tetragonal As4 Ge2 Hg1 Zn1 in I-4 was studied in ML-r²SCAN, where its first-order pressure coefficient of the electronic gap equals 85 meV/GPa.
Th3ZrGe4TeO15 in F-43m was studied in ML-r²SCAN, where its first-order pressure coefficient of the electronic gap equals 21 meV/GPa.
Within ML-r²SCAN+rVV10, ZnSnOSe in P4/nmm is found to have a first-order pressure coefficient of the electronic gap of -50 meV/GPa.
Within ML-r²SCAN, orthorhombic F3 H1 Mg2 in Pbca is found to have a first-order pressure coefficient of the electronic gap of 60 meV/GPa.
Within ML-r²SCAN, monoclinic Ba5 F12 Na2 in C2/m is found to have a first-order pressure coefficient of the electronic gap of 67 meV/GPa.
Within ML-r²SCAN+U, Mg3CoRhO6 in P1 is found to have a first-order pressure coefficient of the electronic gap of 0 meV/GPa.
monoclinic Li3 Mo2 O6 Tb1 in C2/m was studied in ML-r²SCAN+U (remark: 4f levels left out), where its first-order pressure coefficient of the electronic gap equals 11 meV/GPa.
Within ML-r²SCAN+U, monoclinic In4 O15 Sr6 Y2 in P2/c is found to have a first-order pressure coefficient of the electronic gap of 29 meV/GPa.
Within ML-r²SCAN, triclinic B4 Ba1 Be1 O14 Sm4 in P1 (remark: 4f levels left out) is found to have a first-order pressure coefficient of the electronic gap of 21 meV/GPa.
Within ML-r²SCAN, MgTeO4 in Cmmm is found to have a first-order pressure coefficient of the electronic gap of 37 meV/GPa.
Within ML-r²SCAN, BaThO3 in Imma is found to have a first-order pressure coefficient of the electronic gap of -3 meV/GPa.
Within ML-r²SCAN, LaSbO3 in P21/c is found to have a first-order pressure coefficient of the electronic gap of -54 meV/GPa.